Estimates, from a fitted model

For each compound: ML-estimated total thermal conductivity [W/(m K)]; ML-estimated bulk modulus K [gigapascals]; ML-estimated Debye θ [K]; ML-estimated formation enthalpy [eV/atom]; ML-estimated highest phonon frequency [cm⁻¹]
Ba0.92Sr0.08Pb3: 8.6 33.8 130 -0.47 130
Ba3Ge2Te6: 0.69 24.8 151 -1.2 220
Sm8Cs2S13: 1.09 53 240 -2.2 340
Sr7SiGe3S15: 1.07 43.3 271 -1.6 510
Nb0.6477Ta0.1143B2: 54 261 808 -0.66 870
Pb0.9Sn0.1S (Pnma): 0.82 44.5 194 -0.49 180
Pb0.75Sn0.25S: 0.65 42.7 200 -0.50 180
CuCo0.43Sn1.57S4 (Fd-3m): 1.07 73 291 -0.53 360
GaSb4Sr3Tm: 0.90 41.8 214 -1.0 200
Zn7Se2: 7.1 53 252 -0.31 220
AsAuO4: 7.0 24.2 201 -0.8 890
Na3Gd3Te2W6O28: 1.86 91 311 -2.4 930
KCrCl4: 1.38 15.8 206 -1.7 370
In0.98Ga0.02GeTe3: 0.72 32.8 165 -0.25 280
Ce3Mg2Al4Ge7: 5.9 72 283 -0.54 340
MgHCl0.15F0.85: 4.39 59 579 -2.0 1400
SrGeS2 (Pnma): 1.57 43.1 268 -1.4 320
Ag3Pr2KTe5: 0.59 36.1 170 -1.0 170
Fe3In4O18V3: 4.11 114 437 -2.0 880
PdSnSe4: 4.20 38.1 191 -0.35 250
SnTaN: 20.1 155 289 -0.61 580
Pb2SrCrO6: 1.43 42.0 223 -1.9 920
Co0.2565Ni0.2565Fe2.462O4: 6.9 191 542 -1.7 680
Cd2Si: 7.4 63 273 0.02 210